Learned estimates of DFT results for materials that may not exist (not first-principles results)

When Cd9Mo8Pb3 (#167) is calculated with ML-r²SCAN, the theoretical density is 9.5 g/cm³. When Cs3Mg2HgF9 (P-3m1) is calculated with ML-r²SCAN, the in-plane (ab) hole effective mass is 5.5 m0. When Ta2MoCo (#123) is calculated with ML-r²SCAN, the spin polarization at the Fermi level is 43 %. When CaCrF4 (#14) (evaluated at temperature T = 300 K) is calculated with ML-r²SCAN+U, the κL along c is 2.62 W/(m·K).